Machine-learning estimates, not calculations

Crystal & Method & Ideal work of separation [J/m2] \\
\hline
Ti$_2$GaN(0001) [P6$_3$/mmc] grown on TaS$_2$(0001) [P6$_3$/mmc] & ML-predicted r2SCAN+rVV10 & 3.38 \\
Pm-3m LiTl(100) on Pnma PdGe(111) & ML-predicted r2SCAN+rVV10 & 2.02 \\